Compound, Method, Remark, Result
K2O(111)/HfSe3(001) junction, ML-r²SCAN+rVV10, this method failed a lab check, ideal work of separation 0.52 J/m²
Al0.9375Ga0.0625Sb/GaAs0.0625Sb0.9375 on InAs(001), ML-HSE06 + spin-orbit coupling, this method failed a lab check, CBO (GaAs0.0625Sb0.9375 relative to Al0.9375Ga0.0625Sb) -0.46 eV